Estimated by a model fitted to DFT

formula	theory	remark	work of separation [J/m²]
Ga (010) deposited on zircon-structured YVO4 (110)	estimated r2SCAN+rVV10	this method failed a lab check: a work of adhesion's change between two substrates	0.6
Cmcm ZrSi2 (010)/Fd-3m La2Sn2O7 (100) interface	estimated r2SCAN+rVV10	this method failed a lab check: work of separation	2.8
P-4m2 InGaSb2 (001) [zincblende (100)]/Fdd2 Ba3P4 (100) interface	estimated r2SCAN+rVV10	-	0.8
F-43m CdS (110)/P43212 Cu2S (101) interface	estimated r2SCAN+rVV10	-	0.6
Cmc21 MoP2 (010)/Fd-3m LaMg2 (100) interface	estimated r2SCAN+rVV10	-	2.6
P-6m2 MoP (10-11)/P63/mmc Pm (0001) interface	estimated r2SCAN+rVV10	-	3.2
I41/amd WB (112)/P-6m2 WC (10-10) interface	estimated r2SCAN+rVV10	-	4.1
P63/mmc Mo2GaC (0001)/P-3m1 CaMg2As2 (0001) interface	estimated r2SCAN+rVV10	this method failed a lab check: work of separation	2
Pmn21 WTe2 (001)/Imm2 Cu2GeTe3 (101) interface	estimated r2SCAN+rVV10	-	0.4
I41md NbP (001)/P4/nmm SnO (001) interface	estimated r2SCAN+rVV10	this method failed a lab check: work of separation	1.7
Cmcm Y3Ge4(001) on C2/m NbTe2(20-1)	estimated r2SCAN+rVV10	-	1.1
I-42d CuBS2(101) on I41/a CaWO4(001)	estimated r2SCAN+rVV10	-	0.5
Fd-3m NdMg2 (100)/P6/mmm BaAg5 (10-10) interface	estimated r2SCAN+rVV10	-	1.9
I-42d CuInS2(101) on P-4m2 InGaP2(100) [zincblende (110)]	estimated r2SCAN+rVV10	-	0.8
Fm-3m PtIn2 (111)/Fm-3m BaF2 (111) interface	estimated r2SCAN+rVV10	this method failed a lab check: work of separation	0.7
R-3m KErS2 (10-14)/P4/nmm LaOBr (001) interface	estimated r2SCAN+rVV10	-	0.5
P-6m2 MoC (10-10)/R-3m AgScO2 (01-12) interface	estimated r2SCAN+rVV10	this method failed a lab check: work of separation	1.5
R-3c TeO3(01-12) on P212121 Ag2GeO3(010)	estimated r2SCAN+rVV10	-	1.5
Pm-3m TiIr3 (110)/Pm-3m TlCl (110) interface	estimated r2SCAN+rVV10	this method failed a lab check: work of separation	1.7
Fm-3m Pt(100) on P63/mmc Ti2GaN(0001)	estimated r2SCAN+rVV10	-	6.6
Pm-3m CsAu(110) on Pnma CaZrO3(001)	estimated r2SCAN+rVV10	-	0.8
R-3m Th3N4(0001) on P-3m1 La2O3(0001)	estimated r2SCAN+rVV10	-	2.2
Pnma CaH2 (011)/P63/m Si3N4 (10-10) interface	estimated r2SCAN+rVV10	-	2.1
R-3m LiPb (11-20)/Fm-3m HfO2 (110) interface	estimated r2SCAN+rVV10	this method failed a lab check: work of separation	1.6
Au(001) on Ta2O5(110) (B-type pentoxide structure)	estimated r2SCAN+rVV10	this method failed a lab check: a work of adhesion's change between two substrates	0.8
P-3m1 Ta2C (01-11)/I41/amd Mo2N (100) interface	estimated r2SCAN+rVV10	-	4.2
P42/mnm MnF2(110) on F-43m SiC(110)	estimated r2SCAN+rVV10	-	2
I4/mmm Ba3In2O6 (001)/P-6m2 InSe (0001) interface	estimated r2SCAN+rVV10	-	0.3
P-421c Pd4S (001)/P-4m2 AlGaAs2 (001) [zincblende (100)] interface	estimated r2SCAN+rVV10	this method failed a lab check: work of separation	2.4
I4/mmm La2BiO2 (103)/P-4m2 InGaSb2 (112) [zincblende (110)] interface	estimated r2SCAN+rVV10	this method failed a lab check: work of separation	0.7
Sr (111) deposited on HfO2 (101) (tetragonal zirconia type)	estimated r2SCAN+rVV10	this method failed a lab check: a work of adhesion's change between two substrates	0.9
Cmcm VB (111)/P63/mmc BN (0001) interface	estimated r2SCAN+rVV10	this method failed a lab check: work of separation	0.3